ML estimates for possibly hypothetical materials:

Compound; Method; Remark; Result
amorphous S48Se24Sb19Si9; an ML model of a learned potential; -; mass density ρm 3.49 g cm⁻³
orthorhombic BiGaO3(100) with a cubic ScF3(110) overlayer, lattice match 3; ML-r2SCAN+rVV10; this method failed a lab check; ideal work of separation 1.46 J m-2